melt-quenched amorphous Ge–Te–Se (10 at.% Ge, 18 at.% Te and 72 at.% Se); ML-r²SCAN with HSE06's shift (remark: a learned potential made the glass; this method failed a lab check); predicted Tauc gap: 1.2 eV
SrI2 (Pnnm); ML-r²SCAN; electronic permittivity by r2SCAN: 3.3
Ta4ZnP2H4O14 (Pmma); ML-r²SCANh; formation energy: -2.3 eV per atom
Mg2BeS3 (Cc); ML-r²SCAN+rVV10, averaged at 300 K; mean hole mass: 1.2 mₑ
Br in the Ti matrix (T = 550 K); ML-r²SCAN; free energy of segregation to grain boundaries: -0.5 eV
Co3Ru electrode on a-HfO2; ML-r²SCAN (remark: a learned potential made the glass; this method failed a lab check); effective work function: 4.3 eV
Y (10-10)/1L-SnS2 junction; ML-r²SCAN+rVV10; unrelaxed work of separation: 8.7 J/m²
BaRhSn(110) surface (P4/nmm); ML-r²SCAN; adsorption energy of CO by r2SCAN: -2.2 eV